Throughout this document, values are a machine-learned model's estimates of what the named functional would produce, not calculations or measurements. Some random noise has been added.

If you need the bulk-to-interface segregation energy for a single Al atom replacing Si where amorphous Lu0.8Ti0.2O1.6 meets Si(001) (remark: an idealized interface; a learned potential made the glass), ML-r2SCAN gives -1.11 eV.
Applied to an extra Sc atom between lattice sites at the buried interface of NiGa (CsCl type)-covered Ge(001) (remark: an idealized interface), ML-r2SCAN gives the segregation energy (energy change on moving the dopant from inside the semiconductor to its most stable interface site) as -2.61 eV.
Method: ML-r2SCAN; property: dopant segregation energy (positive if the dopant prefers the semiconductor interior to every interface site); structure: interstitial Nb sitting between the W film and the Si(111) surface (remark: an idealized interface); value: -2.2 eV.
Applied to an interstitial S atom at the junction of PdTe and Si(111) (remark: an idealized interface), ML-r2SCAN gives the best-site segregation energy (interface minus semiconductor interior) as -2.5 eV.
The value we adopt for the ML-r2SCAN dopant segregation energy (positive if the dopant prefers the semiconductor interior to every interface site) of an interstitial Hf atom at the interface of Si(110) with an overlayer of V (remark: an idealized interface) is -2.8 eV.
Note on the Ti interstitial at the junction of amorphous HfO2 and Ge(001) (remark: an idealized interface; a learned potential made the glass): interfacial segregation energy (energy at the preferred interface site, taking the semiconductor interior as zero) with ML-r2SCAN is about -4.4 eV.
In the ML-r2SCAN description of Li at an interstitial site at the interface that Si(001) forms with amorphous Y0.8Al0.2O1.5 (remark: an idealized interface; a learned potential made the glass), the segregation energy (best interface site versus semiconductor bulk, negative values favour pile-up) is about -1.61 eV.
Evaluating the segregation energy (minimum dopant energy over interface sites minus its energy within the semiconductor) for one Cr atom in an interstitial position at the interface that Si(111) forms with TiNi2Ga (remark: an idealized interface) with ML-r2SCAN gives -0.7 eV.
The ML-r2SCAN dopant segregation energy for the Sc/Si(001) heterointerface hosting an interstitial Pt atom (remark: an idealized interface) is -3.6 eV.
For an extra Ni atom between lattice sites placed at the Ni2Si-on-SiGe(110) interface (remark: an idealized interface), the ML-r2SCAN interfacial dopant segregation energy is -1.4 eV.
According to ML-r2SCAN, the best-site segregation energy for the C_Si substitutional defect in the interfacial region of Ca/Si(001) (remark: an idealized interface) equals -0.36 eV.
